Surrogate-model predictions for real and hypothetical materials (not simulated directly):

We ran ML-DFT-r2SCAN on Ba₃AgWO₆F in P2₁, No. 4 and found that its highest piezoelectric harvester figure of merit is 0.47 GPa.